Surrogate-model predictions (not calculations).

lanthanum bismuth sulfide (LaBiS3) (No. 62) by ML-r²SCAN -> electron density-of-states effective mass 1.2 m₀
copper chromium vanadium sulfide (CuCr4VS8) (No. 216) by ML-r²SCAN -> r²SCAN energy gap without spin-orbit interaction 0.3 eV
barium manganese gallium silicide (Ba2Mn3Ga4Si) (No. 111) by ML-r²SCAN -> width of the hyperbolic frequency range 0.00 eV
Cu3Sn2Sb (P63/mmc) by ML-r²SCAN -> imaginary part of the dielectric function at 633 nm 24